Surrogate-model predictions

4H-SiC [P63mc], Na on Si's site next to interstitial O / ML-HSE06 / energy gain upon Na_Si(-3) + O_i(0) → Na_Si–O_i(-3): 0.74 eV